Estimates from a network trained on simulations for real and hypothetical materials:

[ML-r2SCAN meta-GGA] Al1 B7 Ru4 (Pmc2_1): heat of formation = -0.3 eV atom⁻¹